Surrogate-model predictions

formula & symmetry & system & method & remark & result \\
\hline
C-type Y2O3 & - & interstitial Cu in the first coordination shell of Ti substituting for Y & surrogate HSE06 & - & binding energy (positive if they attract) (Ti_Y(+1) + Cu_i(+2) → Ti_Y–Cu_i(+3)) 0.03 eV \\
Si2N2O & - & Zr interstitial carrying total charge 0, orthorhombic & ML-r2SCAN & - & migration energy 1.03 eV \\
4H-SiC & - & F on the Si sublattice as a nearest neighbour of Ti substituting for Si & ML-predicted HSE06 & shallow levels aren't counted & energy of the +3/+2 transition above the valence band top 0.28 eV \\
Ga2O3 & C2/m & W migration by the interstitial mechanism, β-phase, charge +1 & ML-estimated r2SCAN & - & activation energy for migration 1.01 eV \\
ZB InP & - & vanadium in an interstitial position complexed with a N dopant on a P site & estimated DFT-HSE06 & shallow levels aren't counted & (+/0) thermodynamic transition level above the valence band edge 1.19 eV \\
ferroelectric orthorhombic HfO2 & - & Ag substituting for Hf paired with the Hf vacancy & ML-estimated HSE06 & shallow levels aren't counted & -6/-7 level relative to the VBM 2.61 eV \\
molybdenite (MoS2) & P63/mmc & La on Mo's site next to Zr on Mo's site & ML-estimated HSE06 & shallow levels aren't counted & (-2/-3) level measured from the valence band maximum 1.25 eV \\
sapphire (Al2O3) & - & substitutional C on the O sublattice paired with a Cr interstitial & ML-estimated HSE06 & - & neutral complex dissociation energy 4.24 eV \\
HfZrO4 & Pc & complex of substitutional Ga on the O sublattice and La substituting for Hf, an ordered alloy & ML-estimated HSE06 & - & neutral-state association energy 3.04 eV \\
wurtzite AlN & - & As_N-S_N complex & ML-estimated HSE06 & - & reaction energy gain for As_N(+2) + S_N(+1) → As_N–S_N(+3) -0.57 eV \\
InGaZnO4 & P2/m & Al_Ga-Cr_i pair, an ordered alloy & surrogate HSE06 & - & Fermi-level-dependent binding energy at the conduction band's bottom 0.08 eV \\
diamond cubic Si & Fd-3m & vacancy of Si next to interstitial Fe & ML-HSE06 & - & binding energy (Fermi level at mid-gap) 1.96 eV \\
quartz-type GeO2 & - & As at a site normally held by Ge with an interstitial Co atom as its nearest neighbour & surrogate HSE06 & - & binding energy, neutral complex from neutral partners 3.33 eV \\
ordered zinc-blende Si$_{0.5}$Ge$_{0.5}$ & - & interstitial vanadium diffusion, q = +2 & ML-estimated hybrid DFT (HSE06) & - & migration barrier 1.51 eV \\
cassiterite (SnO2) & - & Ta_Sn substitution paired with Ta at a Sn site & ML-HSE06 & - & binding energy (positive if they attract) (Ta_Sn(+1) + Ta_Sn(+1) → Ta_Sn–Ta_Sn(+2)) -0.21 eV \\
zinc-blende GaAs & - & As on Ga's site next to Nb on Ga's site & ML-predicted HSE06 & shallow levels aren't counted & ε(+2/+1) referenced to the valence band edge 0.56 eV \\
ZrSiO4 & - & Ge interstitial in the 0 charge state, zircon-type & surrogate r2SCAN & - & energy barrier for diffusion (excluding formation) 0.38 eV \\
hafnon, HfSiO4 & - & Zn on Si's site next to interstitial Be & ML-predicted HSE06 & shallow levels aren't counted & +2/+1 transition level relative to the CBM (downward) 6.91 eV \\
wurtzite GaN & - & Hf-on-Ga substitution and Be at a site normally held by Ga side by side & estimated HSE06 & - & energy gain upon Be_Ga(-1) + Hf_Ga(+1) → Be_Ga–Hf_Ga(0) 0.59 eV \\
InGaAs2 & P-4m2 & B(i)(+3), ordered zinc-blende & ML-predicted r2SCAN & - & hopping barrier for long-range diffusion 1.16 eV \\
zincite (ZnO) & - & interstitial Ni atom next to K at an interstitial site & ML-estimated HSE06 & - & binding energy (positive if they attract) (K_i(+1) + Ni_i(+2) → K_i–Ni_i(+3)) -0.87 eV \\
alpha-quartz SiO2 & - & C on O's site next to Zn on Si's site & estimated HSE06 & shallow levels aren't counted & thermodynamic -1/-2 level above the valence band 5.52 eV \\
zinc-blende ZnTe & - & Ta on Zn's site next to Te on Zn's site & estimated HSE06 & shallow levels aren't counted & E_C − ε(0/-1) 0.39 eV \\
MgO & - & diffusing Se interstitials in charge state +2, rock-salt & ML-estimated HSE06 & - & hopping barrier for long-range diffusion 1.47 eV \\
cubic In2O3 & - & S occupying one O site with As on the In sublattice as its nearest neighbour & estimated HSE06 & shallow levels aren't counted & +6/+4 ionization level above the VBM 0.4 eV \\
beta-Si3N4 & - & Na on Si's site next to interstitial Be & ML-estimated HSE06 & - & fixed-charge binding energy for Na_Si(-2) + Be_i(+2) → Na_Si–Be_i(0) 3.94 eV \\
diamond & - & nearest-neighbor pair of an extra, interstitial nickel atom and an extra, interstitial carbon atom & ML-HSE06 & shallow levels aren't counted & (-1/-2) level measured from the valence band maximum 5.19 eV \\
ZrO2 & P42/nmc & interstitially diffusing He with charge 0, tetragonal & surrogate HSE06 & - & long-range migration barrier 1.28 eV \\
rutile TiO2 & P42/mnm & nearest-neighbor pair of a Zn_Ti substitution and La substituting for Ti & ML-estimated HSE06 & shallow levels aren't counted & thermodynamic charge transition level (+1/0) from the valence band 0.36 eV \\
rhombohedral perovskite LaAlO3 & - & interstitial Cl and Cd at a site normally held by Al on neighbouring sites & estimated HSE06 & - & fixed-charge binding energy for Cd_Al(+1) + Cl_i(+1) → Cd_Al–Cl_i(+2) 0.59 eV \\
diamond-cubic Ge & - & C at a site normally held by Ge paired with an extra Cl atom between lattice sites at nearest-neighbour distance & ML-estimated HSE06 & shallow levels aren't counted & (+1/0) level measured from the valence band maximum 0.59 eV \\
tetragonal SrTiO3 & - & B at a Ti site paired with In on the Sr site & surrogate HSE06 & - & neutral complex dissociation energy 2.88 eV \\